Estimates, from a fitted model

# ML-estimated volume per atom [Å^3]; ML-estimated Youngs modulus [GPa]; ML-estimated Debye temperature [K]; ML-estimated thermal conductivity [W/m·K]
TlHg₂AsCl₄, 28, 18.9, 121, 0.36
K₄GeTe₃, 38, 19.1, 154, 0.8
Mn₆H₆O₃N₂F₄, 10.4, 80, 420, 2.5
Hg₄BC₆O₂F₃, 16.4, 23.7, 161, 1.2
SnC, 15.8, 226, 465, 160
Tl2TeCuP2O12, 13.6, 78, 306, 2.4
NaNiPO₄, 11.1, 123, 557, 3.8
Li₃H₂₄CoCl₆O₁₂, 10.5, 29.4, 362, 1.7
La₂Mn₂S₇, 21, 77, 299, 1.3
Ge3Si2Tb, 19.8, 117, 347, 18
B₃Cu₂H₈C₆BrO₆, 11.4, 26.6, 297, 2.2
Er₆MgAl₇Fe₂Ge₄, 18.9, 148, 351, 4.5
NaYPbO₄, 13.7, 117, 362, 2.4
GdBi₂I₀.₅Br₀.₅O₄, 18.0, 88, 257, 1.2
AlBi2BrO4, 15.8, 99, 300, 1.6
MgRb₂P₄H₈F₁₆, 13.2, 19.2, 240, 1.3
RbLiMoH4Se6, 23, 14.6, 151, 0.9
AsSe₂NF₁₀, 15.5, 18.6, 180, 0.8
SrPt, 26, 70, 195, 38
CoC₅S₃N₅H₅, 13.5, 21.2, 261, 2.3
CsZnCO₃F, 15.6, 54, 283, 1.1
Sc3Bi5Se12, 27, 54, 197, 1.0
TmErS₃, 22, 92, 273, 1.5
Mg₀.₀₅Li₀.₉₅, 21, 9.9, 316, 65
Hg₂Ge₂C₂O, 18.8, 51, 183, 4.8
CoSbSe, 18.2, 181, 371, 6.3
Ti₂V₃Ge, 14.9, 175, 419, 13
H₂FeNiC₆N₆, 13.9, 49.6, 373, 4.1
CsMgAlFe₂Te₆, 32, 28.6, 159, 0.9
Na₂TiSi₂O₇, 12.1, 108, 552, 2.6
CsSrGe₄HO₁₀, 14.5, 82, 354, 1.6
Ba3Cu2Sc2O5Se2, 17.4, 112, 317, 1.9